# Estimates from a network trained on simulations for known or invented materials (not simulated directly)

With ML-r²SCAN+rVV10, we obtain for amorphous aluminum silicon oxynitride (Al₀.₈₄Si₀.₁₆O₀.₇₅₇N₀.₅₄₈) (remark: a learned potential made the glass) a volumetric mass density of 3.08 g/cm3.
Calculations on In₀.₁₂₅Al₀.₈₇₅As₀.₃₁₂₅P₀.₆₈₇₅/In₀.₂₅Al₀.₇₅As₀.₄₃₇₅Sb₀.₅₆₂₅, coherently strained to (001)-oriented GaSb with ML-HSE06 + spin-orbit coupling (remark: this method failed a lab check) yield a band offset VBM(In₀.₁₂₅Al₀.₈₇₅As₀.₃₁₂₅P₀.₆₈₇₅) − VBM(In₀.₂₅Al₀.₇₅As₀.₄₃₇₅Sb₀.₅₆₂₅) of -0.37 eV.
Calculations on amorphous W₀.₅₈La₀.₂C₀.₁₂H₀.₁ (density 2.764 g/cm³) with ML-r²SCAN+rVV10 (remark: a learned potential made the glass) yield a formation energy per atom of 0.45 eV atom⁻¹.
Calculations on Fm-3m BaTe(100) on R-3m B6O(10-11) with ML-r²SCAN+rVV10 with HSE06 band edges yield a band offset VBM(BaTe) − VBM(B₆O) of -0.12 eV.
With ML-r²SCAN with HSE06 band edges, we obtain for HfSn on diamond(110) (remark: this method failed a lab check) a Schottky barrier to the conduction band of 4.29 eV.
With ML-r²SCAN with HSE06 band edges, we obtain for interstitial H in Li4SrP2 (space group R-3m) (in the growth that favours it most) (remark: further charges may be stable) an E_form (E_F at midgap) of 1.24 eV.
Calculations on Sc₂Sb₄Se₁₃ (space group Pbca, orthorhombic) with ML-DFT-r2SCAN yield a bulk modulus B_0 of 23.5 GPa.
With ML-DFT-r2SCAN, we obtain for the (001) facet of HfScPt (space group I4̄m2, tetragonal) a WF of 3.41 eV.
Calculations on the (101) facet of antimony selenobromide (SbSeBr) (space group Pnma, orthorhombic) with ML-r²SCAN+D4 yield an E_vac − E_VBM of 6.13 eV.
With ML-r²SCAN with HSE06 band edges, we obtain for NbIr₃ on top of 4H-SiC (0001̄) (remark: this method failed a lab check) a Schottky barrier to the conduction band of 1.10 eV.
With ML-DFT-r2SCAN, we obtain for the (211) surface of Pd2Rh3 (space group P4/m) a WF of 5.01 eV.
With ML-r²SCAN with HSE06 band edges, we obtain for Cr₃Si on top of 6H-SiC (0001̄) (remark: this method failed a lab check) a Schottky barrier to the conduction band of 1.12 eV.
With ML-DFT-HSE06, we obtain for silver-site yttrium in AgBiSCl₂ (space group Cmcm, orthorhombic) (remark: further charges may be stable) a (+1/0) charge transition level above the VBM of 1.86 eV.
Calculations on Lu2Mg2O5 (space group Cmcm) with ML-DFT-r2SCAN yield an electron effective mass of 0.43 m0.
With ML-DFT-r2SCAN, we obtain for the (01-18) surface of Na5ICl4 (space group R-3m) an E_surf of 0.21 J m-2.
With ML-r²SCAN+rVV10, we obtain for AgCd₃Te₄ (space group I4̄2m, tetragonal) a bare plasma frequency ω_pl of 2.72 eV.
With ML-r²SCAN+U on a learned potential's paths, we obtain for migration of the zirconium vacancy in Sc₂Zr₅O₁₃ (space group R3, rhombohedral) (ion charge: 2, path: the easiest) a migration energy of 2.58 eV.
With ML-r²SCAN+rVV10, we obtain for BaMgS₂ (space group P4/nmm, tetragonal) a valence-band hole effective mass of 0.96 m0.
Calculations on the (010) surface of Y3Ge5 (space group Fdd2) with ML-DFT-r2SCAN yield a WF of 3.79 eV.
With ML-r²SCAN+rVV10, we obtain for Sr4Te3Se (space group P2/c) (remark: without LO-TO splitting) a highest phonon wavenumber at q = 0 (without LO–TO splitting) of 156 1/cm.
Calculations on a dilute solid solution of lanthanum in silver (Ag) with ML-DFT-r2SCAN yield a ΔH_sol (elemental solute reference) of 0.04 eV.
With ML-DFT-r2SCAN, we obtain for the (001) facet of ordered Ca₂.₅Sr₀.₅MgSi₂O₈ (space group P2/c, monoclinic) an E_vac − E_VBM of 5.61 eV.
Calculations on MgEr on AlGaN2(10-10) with ML-DFT-r2SCAN yield an interfacial energy per unit area (γ_int) of -1.23 J m-2.
Calculations on Nb₂FeC (space group R3̄m, rhombohedral) with ML-DFT-PBEsol yield a shear modulus of 80 GPa.